Estimated by a model fitted to DFT

Task: estimate the estimated HSE06 result for As occupying one O site in the first coordination shell of an interstitial Li atom in bixbyite In2O3 (Ia-3) (remark: shallow levels aren't counted).
Answer: transition level below conduction band (+2/0) 0.95 eV

Q: What does surrogate HSE06 give for K substituting for Ga next to the P vacancy in zinc-blende GaP (remark: shallow levels aren't counted)?
A: The +1/-1 level below the conduction band minimum is 1.35 eV.

Q: What does surrogate HSE06 give for B on Hf's site next to Na on Hf's site in HfO2 (Pca21) (remark: shallow levels aren't counted)?
A: The ε(-1/-2) measured down from the conduction band edge is 4.72 eV.

Task: estimate the ML-HSE06 result for Ga on Si's site next to In on Si's site in β-Si3N4 (remark: shallow levels aren't counted).
Answer: CBM-referenced depth of ε(-1/-2) 4.35 eV

Q: What does estimated HSE06 give for Be occupying one Al site next to a single Mn interstitial in α-Al2O3 (remark: shallow levels aren't counted)?
A: The ε(0/-1) measured down from the conduction band edge is 2 eV.

Q: What does estimated HSE06 give for Mg substituting for Si paired with Sc in place of one Si atom in α-quartz SiO2 (P3221) (remark: shallow levels aren't counted)?
A: The -1/-2 transition level relative to the CBM (downward) is 3.76 eV.

Q: What does ML-predicted HSE06 give for B on Si's site next to Cu on Si's site in zinc-blende SiGe (an ordered alloy) (remark: shallow levels aren't counted)?
A: The charge transition level (0/-1) below the conduction band minimum is 0.9 eV.

Task: estimate the ML-predicted HSE06 result for an interstitial C atom with B occupying one Ca site as its nearest neighbour in CaF2 (Fm-3m) (remark: shallow levels aren't counted).
Answer: charge transition level (0/-1) below the conduction band minimum 1.82 eV

Task: estimate the ML-predicted HSE06 result for the Ca_Ga-Cl_As complex in zinc-blende GaAs (F-43m) (remark: shallow levels aren't counted).
Answer: +1/-1 level below the conduction band minimum 0.1 eV

Task: estimate the estimated HSE06 result for N on O's site next to interstitial O in monoclinic ZrO2 (remark: shallow levels aren't counted).
Answer: energy of the +5/+3 transition below the conduction band bottom 4.39 eV

Task: estimate the estimated HSE06 result for Al substituting for Ti next to a C interstitial in anatase TiO2 (I41/amd) (remark: shallow levels aren't counted).
Answer: charge transition level (0/-1) below the conduction band minimum 0 eV

Task: estimate the surrogate HSE06 result for Nb on the Si sublattice immediately neighbouring the Cl_i defect in Si2N2O (Cmc21) (remark: shallow levels aren't counted).
Answer: ε(+2/+1) measured down from the conduction band edge 5.44 eV

Q: What does surrogate HSE06 give for a complex of substitutional Sn on the Ga site and one Zn atom in an interstitial position at nearest-neighbour separation in InGaZnO4 (P2/m) (an ordered alloy) (remark: shallow levels aren't counted)?
A: The transition level below conduction band (+3/+1) is 0.58 eV.